Surrogate-model predictions

diamond (C), complex of substitutional vanadium and substitutional Re
functional: ML-estimated HSE06
remark: shallow levels aren't counted
transition level above valence band (0/-1): 4.75 eV

monoclinic ZrO2 [P21/c], C on Zr's site next to interstitial Ni
functional: ML-estimated HSE06
remark: shallow levels aren't counted
transition level above valence band (0/-2): 4 eV

hexagonal La2O3 [P-3m1], Ga on La's site next to W on La's site
functional: ML-HSE06
remark: shallow levels aren't counted
transition level above valence band (-4/-5): 5.03 eV

cubic BAs, F_i-V_B pair
functional: ML-estimated HSE06
remark: shallow levels aren't counted
transition level above valence band (-1/-2): 1.17 eV

zircon-type ZrSiO4, N_O-Mn_Si pair
functional: surrogate HSE06
remark: shallow levels aren't counted
transition level above valence band (+2/+1): 1.53 eV

zinc-blende GaAs, H_i-Re_Ga pair
functional: ML-predicted HSE06
remark: shallow levels aren't counted
transition level above valence band (0/-1): 0.95 eV

rhombohedral LaAlO3 [R-3c], Be on Al's site next to Nb on Al's site
functional: ML-HSE06
remark: shallow levels aren't counted
transition level above valence band (+2/+1): 0.45 eV

Cu2O [Pn-3m], Be on Cu's site next to I on O's site
functional: surrogate HSE06
remark: shallow levels aren't counted
transition level above valence band (+2/0): 0.69 eV

wurtzite ZnO, C_O-C_O pair
functional: surrogate HSE06
remark: shallow levels aren't counted
transition level above valence band (0/-1): 2.46 eV

wurtzite AlN [P6_3mc, No. 186], C_i-Zr_Al pair
functional: estimated HSE06
remark: shallow levels aren't counted
transition level above valence band (+1/0): 2.8 eV

alpha-quartz SiO2 [P3221], Al on Si's site next to interstitial H
functional: ML-HSE06
remark: shallow levels aren't counted
transition level above valence band (0/-2): 6.41 eV

ferroelectric orthorhombic HfO2, Sc_Hf-Mo_Hf pair
functional: ML-predicted HSE06
remark: shallow levels aren't counted
transition level above valence band (-2/-3): 5.33 eV

cubic BN [F-43m, No. 216], S_N-As_N pair
functional: ML-estimated HSE06
remark: shallow levels aren't counted
transition level above valence band (+2/+1): 0.35 eV

rutile SnO2 [P42/mnm], Br on O's site next to Hf on Sn's site
functional: surrogate HSE06
remark: shallow levels aren't counted
transition level above valence band (+3/+1): 0.35 eV

4H-SiC, Zn_C-C_Si pair
functional: surrogate HSE06
remark: shallow levels aren't counted
transition level above valence band (+2/+1): 0.14 eV

beta-Ga2O3, Cu_i-Cr_i pair
functional: ML-estimated HSE06
remark: shallow levels aren't counted
transition level above valence band (+5/+4): 1.03 eV

bixbyite In2O3 [Ia-3], As on In's site next to Mo on In's site
functional: ML-estimated HSE06
remark: shallow levels aren't counted
transition level above valence band (+2/+1): 2.44 eV

wurtzite GaN [P6_3mc, No. 186], F_i-C_Ga pair
functional: ML-predicted HSE06
remark: shallow levels aren't counted
transition level above valence band (+1/0): 0.93 eV

zinc-blende InP [F-43m], vacancy of P next to interstitial Be
functional: ML-predicted HSE06
remark: shallow levels aren't counted
transition level above valence band (+1/0): 1.3 eV

cubic Y2O3 [Ia-3, No. 206], P_O-As_Y pair
functional: ML-estimated HSE06
remark: shallow levels aren't counted
transition level above valence band (+5/+3): 1.85 eV

molybdenite (MoS2) [P6_3/mmc, No. 194], Sb_Mo-Ge_Mo pair
functional: surrogate HSE06
remark: shallow levels aren't counted
transition level above valence band (-1/-2): 0.64 eV

anatase TiO2 [I41/amd], Hf on Ti's site next to Y on Ti's site
functional: estimated HSE06
remark: shallow levels aren't counted
transition level above valence band (+1/0): 0.9 eV

MgO [Fm-3m], C on O's site next to Te on O's site
functional: ML-predicted HSE06
remark: shallow levels aren't counted
transition level above valence band (+6/+4): 0.74 eV

beta-Si3N4 [P63/m], Li on Si's site next to Ti on Si's site
functional: ML-estimated HSE06
remark: shallow levels aren't counted
transition level above valence band (+1/0): 0.27 eV